A fitted model's guesses for real and hypothetical materials (not simulated directly)

Task: estimate the ML-DFT (r2SCAN) result for CeMo2Ge2C [P4/mmm].
Answer: electrical resistivity times electron MFP 20.7 ×10⁻¹⁶ Ω m²

Task: estimate the ML-DFT (r2SCAN) result for Au2Rh4Cu [C2/m].
Answer: reflectance at 450 nm 70.1 %